| crystal | space group | system | functional | remark | result |
|---|---|---|---|---|---|
| monoclinic ruthenium phosphide (Ru3P4) | C2/m, monoclinic | (1 0 0) surface | ML-r²SCAN | - | E_vac − EF 5.1 eV |
| tetragonal Ga2AsP(100) [zincblende (110)]/orthorhombic BaTiO3(100) junction | - | - | ML-r2SCAN+rVV10 with HSE06 band edges | - | valence band lineup (Ga2AsP measured from BaTiO3) 2.7 eV |
| YAg/InGaP2(110) Schottky junction | - | - | ML-r2SCAN with HSE06 band edges | this method failed a lab check | electron Schottky barrier 0.7 eV |
| tetragonal lithium palladium niobium oxide (LiPdNbO4) | P4_122, tetragonal | - | ML-r2SCAN+U | - | bulk modulus B0 107 GPa |